Estimates for ideal, clean interfaces

{"formula": "film of Mo3Si(111) on t-HfO2(101)", "xc": "ML-r2SCAN+rVV10", "remark": "this method failed a lab check: work of separation", "work of separation [J/m²]": 2.03}
{"formula": "film of BaH2(001) on AgLaOS(001)", "xc": "ML-r2SCAN+rVV10", "work of separation [J/m²]": 1.63}
{"formula": "film of Ti5Si3(10-10) on LiTa3O8(110)", "xc": "ML-r2SCAN+rVV10", "remark": "this method failed a lab check: work of separation", "work of separation [J/m²]": 2.62}
{"formula": "film of LaCd(111) on NbRh3(111)", "xc": "ML-r2SCAN+rVV10", "work of separation [J/m²]": 3.39}
{"formula": "film of Cu2SnTe3(010) on CuAu(101)", "xc": "ML-r2SCAN+rVV10", "work of separation [J/m²]": 1.2}
{"formula": "film of AlAs(110) on Sr4P2O(001)", "xc": "ML-r2SCAN+rVV10", "work of separation [J/m²]": 0.65}
{"formula": "film of LaTe(100) on Ag3Sn(001)", "xc": "ML-r2SCAN+rVV10", "work of separation [J/m²]": 1.23}
{"formula": "film of cubic ZnS(100) on Bi2OS2(001)", "xc": "ML-r2SCAN+rVV10", "work of separation [J/m²]": 0.55}
{"formula": "film of LaMg3(100) on Na2Te(110)", "xc": "ML-r2SCAN+rVV10", "remark": "this method failed a lab check: work of separation", "work of separation [J/m²]": 0.71}
{"formula": "film of Au(110) on trigonal La2O3(0001)", "xc": "ML-r2SCAN+rVV10", "remark": "this method failed a lab check: work of separation", "work of separation [J/m²]": 0.85}
{"formula": "film of CuAu3(100) on BaGeO3(001)", "xc": "ML-r2SCAN+rVV10", "remark": "this method failed a lab check: work of separation", "work of separation [J/m²]": 0.82}
{"formula": "Pm-3m NiAl(110) on Cmc21 Sr2Nb2O7(010)", "xc": "ML-r2SCAN+rVV10", "remark": "this method failed a lab check: work of separation", "work of separation [J/m²]": 1.16}
{"formula": "film of TiSe(10-10) on Rb2PtS2(013)", "xc": "ML-r2SCAN+rVV10", "remark": "this method failed a lab check: work of separation", "work of separation [J/m²]": 0.53}
{"formula": "film of MnIr(112) on BaPd(010)", "xc": "ML-r2SCAN+rVV10", "work of separation [J/m²]": 1.97}
{"formula": "film of Nb3S4(10-10) on W2C(010)", "xc": "ML-r2SCAN+rVV10", "work of separation [J/m²]": 2.61}
{"formula": "film of K2PtS2(011) on LiI(110)", "xc": "ML-r2SCAN+rVV10", "work of separation [J/m²]": 0.3}
{"formula": "film of Sr2NI(0001) on Gd3GaO6(110)", "xc": "ML-r2SCAN+rVV10", "work of separation [J/m²]": 0.28}
{"formula": "film of V2MoO8(010) on t-ZrO2(100)", "xc": "ML-r2SCAN+rVV10", "work of separation [J/m²]": 1.4}
{"formula": "Fm-3m Rh(100) on Pnma YCuS2(100)", "xc": "ML-r2SCAN+rVV10", "remark": "this method failed a lab check: work of separation", "work of separation [J/m²]": 2.25}
{"formula": "Fd-3m Ca2Ta2O7(110) on Pm-3m CsAu(110)", "xc": "ML-r2SCAN+rVV10", "work of separation [J/m²]": 0.52}
{"formula": "film of AlB2(0001) on TbHg(110)", "xc": "ML-r2SCAN+rVV10", "work of separation [J/m²]": 3}
{"formula": "film of CoO(100) on LaN(100)", "xc": "ML-r2SCAN+rVV10", "work of separation [J/m²]": 1.24}
{"formula": "R-3m RbSmO2(10-14) on Pnma SrH2(100)", "xc": "ML-r2SCAN+rVV10", "work of separation [J/m²]": 0.76}
{"formula": "film of TbMg(100) on TmIn3(110)", "xc": "ML-r2SCAN+rVV10", "work of separation [J/m²]": 2.33}
{"formula": "film of LaCd(111) on β-Co(110)", "xc": "ML-r2SCAN+rVV10", "work of separation [J/m²]": 3.01}
{"formula": "R-3c IrF3(0001) on I222 Ag2BaSnSe4(010)", "xc": "ML-r2SCAN+rVV10", "work of separation [J/m²]": 1}
{"formula": "film of Co2MnAl(111) on MgO2H2(0001)", "xc": "ML-r2SCAN+rVV10", "remark": "this method failed a lab check: work of separation", "work of separation [J/m²]": 0.62}
{"formula": "film of RuAl(100) on FeB(110)", "xc": "ML-r2SCAN+rVV10", "work of separation [J/m²]": 5.4}
{"formula": "film of Ir2P(100) on NiB(111)", "xc": "ML-r2SCAN+rVV10", "work of separation [J/m²]": 5.42}
{"formula": "film of Pt2Si3(0001) on Ti3AlC2(0001)", "xc": "ML-r2SCAN+rVV10", "work of separation [J/m²]": 4.2}
{"formula": "Pm-3m BaMoO3(111) on Fm-3m LiI(100)", "xc": "ML-r2SCAN+rVV10", "remark": "this method failed a lab check: work of separation", "work of separation [J/m²]": 0.54}
{"formula": "HfSi2(101)–Au(111) interface", "xc": "ML-r2SCAN+rVV10", "remark": "this method has passed no lab check, and failed one on pairs that react", "work of separation [J/m²]": 2.5}